ML estimates for known or invented materials (not simulated directly).

[ML-r2SCAN+rVV10] Al2RhSe5 in Pm: G-modulus = 18.9 GPa
[ML-DFT-HSE06] Sr₅Sb₃O₁₂F in P2₁: electronic contribution to the dielectric constant = 3.10